Estimates, from a fitted model

# ML-estimated highest optical phonon frequency [cm-1]; ML-estimated volume per atom [Å³]
AgBa2P3 | 320 26.3
CaMgGe2O6 | 878 11.73
V3B2C3I9 | 1384 27.1
EuSc2S4 | 361 21.3
FeRh0.672Cr0.028CoO4 | 680 10.33
TeCuN3 (Pnma) | 1404 16.83
Y0.4Yb1.6O3 | 644 14.16
Bi2OCl4 | 524 24.1
CrO3H3 | 2991 7.74
Ho2Te3 | 157 32.6
NbTe4Ru | 265 25.1
ZrBaSe3 | 258 27.6
Na2Co(WS4)2 | 481 22.1
Cd3Ca4GeP6 | 344 22.6
RuNa2C2 | 1629 16.89
EuBrF | 266 21.6
TiCa3Na3P9O29 | 1220 12.87
K0.7Na0.3NO3 | 1404 14.63
MnGe2 | 258 15.04
AsPb2IO7 | 861 15.80
Ba2IKO6 | 722 16.11
SrCsCl3 | 225 34.7
LiBrO3 | 823 13.27
SrSnGe3O9 | 920 14.20
SnLi2Cl6 | 365 22.8
ReRbO2 | 708 16.95
ZnMnY2Se6 | 262 23.8
CrSI | 372 25.0
Sc4Bi2O9 | 764 13.47
TaCBr | 839 18.84
W3SnMn3Ca6O19 | 802 12.21
As3O10RbSr2 | 947 15.64